# A fitted model's guesses for possibly hypothetical materials

We ran ML-DFT (r2SCAN) on monoclinic SrCaPa₈O₈ [P2/m] and found that its states at Fermi level is 0.55 per eV per atom.
When orthorhombic La₃Al₆IrRh₂ [Cmcm] is calculated with ML-DFT (r2SCAN), the cohesive energy with spin-orbit coupling is 5.0 eV/atom.
When Na2ScF5 [Cmcm] (at 300 K) is calculated with ML-DFT (r2SCAN), the isochoric heat capacity is 2.4 MJ/(m³ K).
When CuAu4Sc2 [R-3m] is calculated with ML-DFT (r2SCAN), the absorption of a small sphere in water (700 to 1350 nm) is 5.1 μm²/μm³.
When In3Au2Zn4 [C2/m] is calculated with ML-DFT (r2SCAN), the states at Fermi level with spin-orbit coupling is 0.31 per eV per atom.
When Mn3Ru13 [Amm2] is calculated with ML-DFT (r2SCAN), the rms Fermi velocity is 2.8 ×10⁵ m/s.
We ran ML-DFT (r2SCAN) on AgZn2InS4 [I-42m] (at 300 K) and found that its heat capacity weighted anharmonic linewidth percent of frequency is 1.9.
We ran ML-DFT (r2SCAN) on rhombohedral Pt₃MnIn₄ [R-3m] and found that its permittivity at 633 nm (ε1) is -5.
When C18H13Cl3O3 [P-1] is calculated with ML-r2SCAN+rVV10, the density is 1.6 g/cm³.
When monoclinic TaVTe₅ [C2] is calculated with ML-DFT (r2SCAN), the net moment is 0.00 μB per atom.
We ran ML-DFT (r2SCAN) on tetragonal BaLa₂Ge₆ [I-42d] and found that its absorption of a small sphere in water (400 to 700 nm) is 15 μm²/μm³.
We ran ML-DFT (r2SCAN) on cubic MgNbCuMn [F-43m] and found that its permittivity at 633 nm (ε1) is 0.
We ran ML-DFT (r2SCAN) on monoclinic BaTi₆S₁₃ [P2₁] and found that its reflectance below the gap is 0.29.
When a Cr_Al center in rhombohedral YAl₃(BO₃)₄ [R32] (growth conditions giving the lowest defect formation energy) is calculated with ML-r2SCAN with HSE06 band edges (remark: further charges may be stable), the formation energy with Fermi level at valence band top (charge 0) is 0.1 eV.
When the As₂Se₃(010) [P2₁/c]/GaF₃(10-11) [R-3c] interface, lattice match 2 is calculated with ML-r2SCAN+rVV10, the interface dipole is -1.8 eV.
We ran ML-DFT (r2SCAN) on Pt3Zn5 [Cmmm] and found that its interband ε2 (3 eV) is 10.
We ran ML-DFT (r2SCAN) on orthorhombic Sr₂PdPtIn₄ [Amm2] and found that its reflectance (650 nm) is 53 %.
When hexagonal AlTaWO₇ [P6₃mc] is calculated with ML-r2SCAN+rVV10, the hydrostatic bulk modulus is 116 GPa.
We ran ML-HSEsol, of the electrons alone, at long wavelengths on monoclinic Zn₃TeSe₂ [Cc] and found that its birefringence is 0.01.
We ran ML-DFT (r2SCAN) on trigonal ScAlTeO₆ [P-31c] and found that its gap slope with pressure is 28 meV/GPa.
When orthorhombic Cs₅PS₄Cl₂ [Amm2] is calculated with ML-r2SCAN+rVV10, the estimated least direct gap is 3.1 eV.
We ran ML-r2SCAN+rVV10 on orthorhombic LaBiSe₃ [Cmcm] and found that its vibrational free energy (600 K) is -225 meV/atom.
When a TlBiS₂(01-12) [R-3m]/CdS(110) [F-43m] heterostructure is calculated with ML-r2SCAN+rVV10 with HSE06 band edges, the conduction offset (film less substrate) is -0.5 eV.
We ran ML-DFT (r2SCAN) on monoclinic ZrTi₂O₆ [C2/c] and found that its distance to the next valence band is 0.09 eV.
We ran ML-DFT (r2SCAN) on orthorhombic SiZn₂Nb₅ [Immm] and found that its elastic constant (C33) is 257 GPa.
We ran ML-DFT (r2SCAN) on triclinic Sc₄Pt₂AuZn [P-1] and found that its states at Fermi level with spin-orbit coupling is 0.57 per eV per atom.
We ran ML-r2SCAN+rVV10 with HSE06 band edges on F on Te's site in CsKTe [P4/nmm] (remark: further charges may be stable) and found that its transition level below conduction band (+1/0) is 0.8 eV.
When triclinic Y₆H₈Se₃NClO₉ [P-1] is calculated with ML-r2SCAN+rVV10 shifted to the HSE06 gap, the birefringence at long wavelengths is 0.05.
We ran ML-r2SCAN + spin-orbit coupling on monoclinic Cs₃VO₃Se [Cm] and found that its valence spin splitting is 0.2 meV.
We ran ML-DFT (r2SCAN) on rhombohedral Ce₂Al₃W [R-3m] and found that its interband ε2 (0.75 eV) is 55.
When orthorhombic Dy₃Pd₂Mg₉ [Immm] is calculated with ML-DFT (r2SCAN), the interband ε2 (1 eV) is 38.
When RaSrHfSnO6 [F-43m] is calculated with ML-DFT (r2SCAN), the ionic permittivity is 23.